Estimated by a model fitted to DFT

ML-estimated DFT-HSE06 run on m-ZrO2, In_Zr-H_i complex finished: binding energy (In_Zr⁰ + H_i¹⁺ -> (In_Zr-H_i)¹⁺, isolated defects minus complex) = 0.25 eV
estimated DFT-HSE06 run on zinc-blende GaAs (F-43m), Ca on Ga's site next to Si on As's site (remark: shallow levels aren't counted) finished: E(0/1−) - E_VBM = 0.19 eV
ML-predicted DFT-r2SCAN run on θ-Al2O3 (C2/m, no. 12), migration of the Fe interstitial, q = 0 finished: migration barrier = 0.15 eV
ML-predicted DFT-HSE06 run on gallium nitride GaN, Be_Ga-Cl_N complex finished: binding energy (Be_Ga¹⁻ + Cl_N²⁺ -> (Be_Ga-Cl_N)¹⁺, isolated defects minus complex) = 1.99 eV
estimated DFT-HSE06 run on monoclinic HfO2 (P21/c, no. 14), Li_Hf-Mg_Hf complex (remark: shallow levels aren't counted) finished: E(1−/3−) - E_VBM = 1.72 eV
ML-estimated DFT-HSE06 run on zinc-blende SiGe, As_Si-Co_i complex, ordered alloy structure (remark: shallow levels aren't counted) finished: E(1+/0) - E_VBM = 0.85 eV
ML-predicted DFT-HSE06 run on low quartz (SiO2), B_Si-Fe_i complex finished: binding energy (B_Si¹⁻ + Fe_i¹⁺ -> (B_Si-Fe_i)⁰, isolated defects minus complex) = 1.79 eV
surrogate DFT-HSE06 run on 4H-SiC (P63mc, no. 186), P_Si-Fe_i complex finished: binding energy (P_Si¹⁺ + Fe_i¹⁺ -> (P_Si-Fe_i)²⁺, isolated defects minus complex) = -0.49 eV
surrogate DFT-HSE06 run on hafnium zirconium oxide HfZrO4 (Pc, no. 7), Sc_Zr-Ta_Hf complex, ordered alloy structure (remark: shallow levels aren't counted) finished: E_CBM - E(1−/4−) = 0.35 eV
ML-predicted DFT-HSE06 run on cubic Y2O3 (Ia-3, no. 206), Ca_Y-Zn_Y complex (remark: shallow levels aren't counted) finished: E(0/1−) - E_VBM = 1.29 eV
surrogate DFT-HSE06 run on rutile SnO2 (P42/mnm), B on Sn's site next to C on Sn's site finished: binding energy (B_Sn¹⁺ + C_Sn¹⁺ -> (B_Sn-C_Sn)²⁺, isolated defects minus complex) = 1.31 eV
ML-estimated DFT-HSE06 run on zinc oxide ZnO, Be_Zn-Sb_Zn complex (remark: shallow levels aren't counted) finished: E(3+/2+) - E_VBM = 1.51 eV
surrogate DFT-HSE06 run on bixbyite In2O3 (Ia-3), C on O's site next to interstitial Cl finished: binding energy (C_O⁴⁺ + Cl_i¹⁺ -> (C_O-Cl_i)⁵⁺, isolated defects minus complex) = -0.91 eV
ML-predicted DFT-HSE06 run on indium gallium zinc oxide InGaZnO4 (P2/m, no. 10), Sc_Ga-Si_In complex, ordered alloy structure finished: binding energy (neutral defects, isolated defects minus complex) = 0.17 eV
surrogate DFT-HSE06 run on tetragonal GeO2, H interstitial neighboring the vanadium interstitial finished: binding energy (EF at the CBM, isolated defects minus complex) = 0.88 eV
surrogate DFT-HSE06 run on cuprite Cu2O (Pn-3m, no. 224), migration of the Sb interstitial, q = +5 finished: migration barrier = 1.65 eV
ML-DFT-HSE06 run on β-Ga2O3 (C2/m), La on Ga's site next to Li on Ga's site finished: binding energy (Fermi level at the host's own trapped hole's level, isolated defects minus complex) = 0.9 eV
ML-DFT-HSE06 run on MoS2 (P63/mmc), Ta migration by the interstitial mechanism, bulk 2H, charge +2 finished: migration barrier = 1.7 eV
ML-predicted DFT-HSE06 run on aluminum nitride AlN, Ga_Al-Ni_i complex (remark: shallow levels aren't counted) finished: E_CBM - E(2+/1+) = 4.4 eV
estimated DFT-HSE06 run on 2H-WSe2 (P63/mmc, no. 194), H_i-Se_i complex finished: binding energy (H_i¹⁺ + Se_i⁰ -> (H_i-Se_i)¹⁺, isolated defects minus complex) = 0.25 eV
estimated DFT-HSE06 run on beta-Si3N4, Ag_Si-Vac_N complex (remark: shallow levels aren't counted) finished: E(0/1−) - E_VBM = 1.95 eV
surrogate DFT-HSE06 run on fluorite-type CaF2 (Fm-3m, no. 225), migration of the Hf interstitial, q = +4 finished: migration barrier = 2.52 eV
ML-estimated DFT-HSE06 run on aluminum arsenide AlAs, S_As-Vac_As complex (remark: shallow levels aren't counted) finished: E(2+/0) - E_VBM = 0.9 eV